Estimates from a network trained on simulations for real and hypothetical materials (not calculations).

At the ML-r2SCAN+rVV10 with HSE06 band edges level, a substitutional nickel impurity at the tin site (Ni$_{\mathrm{Sn}}$) in HfSnS$_3$ (hafnium tin sulfide) [Pnma] (in the growth regime where the defect forms most readily) (remark: further charges may be stable) shows an E$_{form}$ (E$_F$ at midgap) of 1.28 eV.
According to ML-r2SCAN+rVV10, monolayer h-BN on Ti2CCl2 has an unrelaxed separation energy per unit area of 0.26 J/m².
According to ML-r2SCAN, HfMn$_5$P$_3$ (hafnium manganese phosphide) [P2$_1$/m] has an estimated energy gap of 0.00 eV.
According to ML-r2SCAN+rVV10 with HSE06 band edges, monoclinic Nb$_2$Se(001) on top of cubic ZnS(111)B, fit 3 (remark: this method failed a lab check) has a Schottky barrier height for electrons of 1.46 eV.
According to ML-r2SCAN+rVV10, non-crystalline Se$_{0.75}$P$_{0.25}$ (remark: a learned potential made the glass) has a modulus of elasticity in tension of 13.7 GPa.
According to ML-r2SCAN+rVV10, non-crystalline Ge$_{0.53}$Sb$_{0.2}$S$_{0.27}$ (remark: a learned potential made the glass) has a formation energy E$_f$ of 0.00 eV atom⁻¹.
At the ML-r2SCAN level, intermetallic Mo$_2$NiPd$_6$ [Fmmm] shows an estimated energy gap of 0.00 eV.
At the ML-r2SCAN+rVV10 level, trigonal Ag$_2$BaS$_2$(10$\bar{1}$1)/hexagonal WSe$_2$(0001) (remark: this method failed a lab check) shows an interfacial work of separation of 0.42 J/m².
At the ML-r2SCAN level, the (0001) surface of YScTeO6 [P312] shows a surface energy σ of 1.36 J/m².
At the ML-r2SCAN level, Sc$_8$CN$_3$ [R$\bar{3}$m] shows a G-modulus of 56 GPa.
According to ML-r2SCAN, the (001) surface of RbPb$_2$InSe$_4$ (rubidium lead indium selenide) [C2/m] has a surface energy σ of 0.26 J/m².
At the ML model of the study of adsorption in HSE06 (starting from r2SCAN's structures) level, the (100) surface of Rb$_2$Ti$_5$C$_8$ (rubidium titanium carbide) [P2/c] shows an adsorption energy E$_{ads}$ of O at the HSE06 level of 0.09 eV.
According to ML-HSE06, the (101) surface of AgCd$_2$AlSe$_4$ (silver cadmium aluminum selenide) [I$\bar{4}$2m] (from the bulk band edges) has an ionization potential (IP) of 6.29 eV.
According to ML-r2SCAN, Si(111) contacted by YIr has an interface energy of -0.27 J/m².
At the ML-r2SCAN level, the (11-20) surface of Ba2SiO4 [P63] shows a surface energy σ of 0.77 J/m².
According to ML-HSEsol, Co15La16Si2As31 [R3m] has a heat of formation of -0.99 eV atom⁻¹.
At the ML-HSE06 + SOC level, the interface of In$_{0.0625}$Al$_{0.4375}$Ga$_{0.5}$N with AlGaN (50% Al) on In$_{0.125}$Ga$_{0.875}$N(0001) (remark: this method failed a lab check) shows a conduction band offset ΔE$_c$ (positive if lower in In$_{0.0625}$Al$_{0.4375}$Ga$_{0.5}$N) of 0.24 eV.
At the ML-RPBE level, the (10$\bar{1}$1) surface of Tb$_5$Zr$_2$Al$_2$Ga$_3$Ir$_2$ [R3m] shows a S adsorption energy (RPBE) of -3.07 eV.
According to ML-r2SCAN+rVV10, Co$_2$SeLa [Cm] (remark: without LO-TO splitting) has a highest-frequency Γ mode without LO–TO splitting of 274 cm-1.
According to ML-HSE06, the (001) surface of TiTeO$_3$F$_2$ [P2$_1$/m] (from the bulk band edges) has an ionization potential (IP) of 8.46 eV.
According to ML-HSEsol, SrYCuSe$_3$ (strontium yttrium copper selenide) [Pnma] has an ε(0) of 13.4.
According to ML-r2SCAN+rVV10, the (12$\bar{3}$5) surface of HfZr$_2$O$_6$ (hafnium zirconium oxide) [R$\bar{3}$m] has an ionization potential (IP) of 6.98 eV.
According to ML-r2SCAN+rVV10, PH4BAsO4F [Cc] has a hole effective mass m$_h$* of 4.3 m_0.
At the ML-r2SCAN+rVV10 level, amorphous Ba66Ta23Y11 oxide (remark: a learned potential made the glass) shows a modulus of elasticity in tension of 49.3 GPa.
According to ML-r2SCAN, BaCdSbPtO$_7$ [P312] (remark: without LO-TO splitting) has a highest-frequency Γ mode without LO–TO splitting of 647 cm-1.
At the ML-r2SCAN+rVV10 level, the neutral selenium vacancy (V$_{\mathrm{Se}}$) in Ge$_5$Te$_4$Mo$_7$RuSe$_{17}$ [I4$_1$md] (Se-rich limit) shows a ΔE$_f$ of 2.88 eV.
At the ML-r2SCAN+D3 level, non-crystalline Te$_{0.72}$Se$_{0.28}$ (remark: a learned potential made the glass) shows an energy of formation of 0.10 eV atom⁻¹.
At the ML-r2SCAN+rVV10 level, amorphous Cr70Zr18Ba12 oxide (remark: a learned potential made the glass) shows a formation energy E$_f$ of -2.51 eV atom⁻¹.
According to ML-r2SCAN, LaRu$_2$Ge$_2$N [I4/mmm] has a bulk modulus of 165 GPa.
According to ML-HSE06, ZnNi$_2$O$_4$ (zinc nickel oxide) [P$\bar{1}$] has an estimated energy gap of 1.62 eV.
At the ML-HSE06 level, RaWO$_3$F$_2$ [Pmn2$_1$] (remark: without LO-TO splitting) shows a highest-frequency Γ mode without LO–TO splitting of 1008 cm-1.
At the ML-r2SCAN level, a single aluminum impurity atom in omega-phase titanium shows an enthalpy of solution from the pure element of -0.91 eV.